Rough figures, taken from calculations and perturbed at random

monoclinic zirconium oxide (P21/c, No. 14), aluminum on the zirconium site adjacent to strontium on the zirconium site (Al_Zr–Sr_Zr) by approximate DFT-HSE06 -> association energy (isolated defects minus complex) for (Al_Zr-Sr_Zr)′′′ from Al_Zr′ + Sr_Zr′′ 0.2 eV
HfZrO4 (HZO) (Pc, No. 7), lanthanum on the hafnium site adjacent to yttrium on the hafnium site (La_Hf–Y_Hf), ordered alloy by approximate DFT-HSE06 -> association energy (isolated defects minus complex) for EF = Ev + Eg/2 -0.22 eV
bixbyite indium sesquioxide (Ia-3, No. 206), nitrogen on the oxygen site adjacent to hydrogen at an interstitial site (N_O–H_i) by approximate DFT-HSE06 -> association energy (isolated defects minus complex) for (N_O-H_i)^••• from N_O^•• + H_i^• -0.88 eV
monoclinic gallia, carbon on the oxygen site adjacent to carbon on the oxygen site (C_O–C_O) by approximate DFT-HSE06 -> association energy (isolated defects minus complex) for (C_O-C_O)′ from C_O′ + C_O^× 3.25 eV
o-hafnium dioxide (Pca21, No. 29), magnesium on the hafnium site adjacent to hydrogen at an interstitial site (Mg_Hf–H_i) by approximate DFT-HSE06 -> association energy (isolated defects minus complex) for (Mg_Hf-H_i)′′′ from Mg_Hf′′ + H_i′ -0.09 eV
sapphire (aluminium oxide), carbon on the aluminum site adjacent to fluorine on the oxygen site (C_Al–F_O) by approximate DFT-HSE06 (remark: C_Al–F_O can rearrange into a lower defect) -> association energy (isolated defects minus complex) for (C_Al-F_O)^••• from C_Al^•• + F_O^• 0.07 eV
4H-silicon carbide, phosphorus on the carbon site adjacent to a vacancy on the silicon sublattice (P_C–V_Si) by approximate DFT-HSE06 (remark: P_C–v_Si(-1) can rearrange into a lower defect; P_C–v_Si can rearrange into a lower defect; v_Si can rearrange into a lower defect) -> association energy (isolated defects minus complex) for (P_C-V_Si)′ from P_C^• + V_Si′′ 3.46 eV
Si (silicon), substitutional germanium impurity adjacent to a substitutional phosphorus impurity (Ge_Si–P_Si) by approximate DFT-HSE06 -> association energy (isolated defects minus complex) for EF = Ev + Eg/2 0.14 eV